Estimated by a model fitted to DFT

formula  theory  remark  interfacial work of separation [J/m2]
orthorhombic RuP2(101) grown on cubic SrS(100)  ML-estimated r2SCAN+rVV10  -  0.98
P3121 BeF2(10-10) on P41212 TeO2(100)  ML-estimated r2SCAN+rVV10  -  0.73
orthorhombic Pd7Se4(100) grown on tetragonal NbGa3(001)  ML-estimated r2SCAN+rVV10  -  2.57
trigonal ZrTe2(0001) grown on rhombohedral NiS(02-21)  ML-estimated r2SCAN+rVV10  -  0.46
R-3m Ti8C5(0001) on Pnma Nb2C(011)  ML-estimated r2SCAN+rVV10  -  4.25
Cu(111) on Bi2O3(010) (bismite structure)  ML-estimated r2SCAN+rVV10  this method failed a lab check: a work of adhesion's change between two substrates  0.74
monoclinic Sr2Ru3O10(100) grown on orthorhombic SrBi2Ta2O9(110)  ML-estimated r2SCAN+rVV10  this method failed a lab check: work of separation  1.29
Pm-3m YPt3(100) on P4/mmm MnAl(001)  ML-estimated r2SCAN+rVV10  -  5.16
tetragonal ZrH2(101) grown on tetragonal MgH2(101)  ML-estimated r2SCAN+rVV10  this method failed a lab check: work of separation  1.43
hexagonal SrAg5(0001) grown on cubic SrCl2(111)  ML-estimated r2SCAN+rVV10  this method failed a lab check: work of separation  0.4
cubic YAg(110) grown on tetragonal MgH2(100)  ML-estimated r2SCAN+rVV10  this method failed a lab check: work of separation  1.31
cubic Ni3Si(110) grown on tetragonal Zr3GeO8(001)  ML-estimated r2SCAN+rVV10  this method failed a lab check: work of separation  2.04
SiC(110) (F-43m) grown on cubic SnF3(110)  ML-estimated r2SCAN+rVV10  -  2.8
I4/mcm Mo2B(101) on P-6m2 WC(11-20)  ML-estimated r2SCAN+rVV10  -  5.09
cubic Cu(100) grown on tetragonal RbAlF4(100)  ML-estimated r2SCAN+rVV10  this method failed a lab check: work of separation  0.36
tetragonal Pt3Ge(211) grown on tetragonal La2BiO2(103)  ML-estimated r2SCAN+rVV10  -  1.82
cubic LaZn(110) grown on hexagonal BeO(11-20)  ML-estimated r2SCAN+rVV10  this method failed a lab check: work of separation  0.78
cubic TaN(100) grown on cubic ThP(100)  ML-estimated r2SCAN+rVV10  -  1.42
cubic NbRh3(100) grown on tetragonal Ta2B(101)  ML-estimated r2SCAN+rVV10  -  5.2
Im-3m Na(110) on Fm-3m HoTe(100)  ML-estimated r2SCAN+rVV10  -  0.59
cubic Y2Ti2O7(100) grown on rhombohedral GaF3(01-12)  ML-estimated r2SCAN+rVV10  -  1.38
cubic TmTl(100) grown on hexagonal AuSn(10-10)  ML-estimated r2SCAN+rVV10  -  2.51
Fd-3m ZrW2(111) on Im-3m Mo(110)  ML-estimated r2SCAN+rVV10  -  6.05
cubic TbHg(100) grown on trigonal MgCl2(0001)  ML-estimated r2SCAN+rVV10  this method failed a lab check: work of separation  0.42
tetragonal WSi2(001) grown on tetragonal CuAl2(101)  ML-estimated r2SCAN+rVV10  -  2.57
rhombohedral LiPb(11-20) grown on cubic Ag2O(100)  ML-estimated r2SCAN+rVV10  this method failed a lab check: work of separation  2.01
tetragonal Ba2Nb5O9(001) grown on cubic GaSb(110)  ML-estimated r2SCAN+rVV10  this method failed a lab check: work of separation  0.7
cubic Cu(111) grown on cubic YbPd(110)  ML-estimated r2SCAN+rVV10  -  2.61
orthorhombic RuB2(100) grown on tetragonal Ta2Ni(101)  ML-estimated r2SCAN+rVV10  -  4.9
hexagonal Si3N4(10-10) grown on rhombohedral SnSb2Te4(0001)  ML-estimated r2SCAN+rVV10  -  0.75
hexagonal Nb4AlC3(0001) grown on rhombohedral MgPdF6(11-20)  ML-estimated r2SCAN+rVV10  this method failed a lab check: work of separation  5.22
tetragonal CoPt(100) grown on hexagonal Ti5Si3(10-11)  ML-estimated r2SCAN+rVV10  -  4.89